At the ML-r2SCAN+U and HSE06 level, InGaCoF6 (P312) shows a largest effective transverse piezoelectric coefficient of a clamped film of 0.133 C m⁻².

At the ML-r2SCAN+rVV10 and r2SCAN level, SrCaMgP<sub>2</sub> (Cmc2<sub>1</sub>) shows a largest effective transverse piezoelectric coefficient of a clamped film of 0.92 C m⁻².